Surrogate-model predictions for real and hypothetical materials

1. cubic LaRu2(111)/cubic Gd2O3(110) stack: ML-r2SCAN+rVV10 with HSE06 band edges (remark: this method failed a lab check; 4f levels left out) electron barrier 1.26 eV
2. tetragonal TiGa3(001)/hexagonal MgTe(10-10) stack: ML-r2SCAN+rVV10 with HSE06 band edges (remark: this method failed a lab check) electron barrier 1.53 eV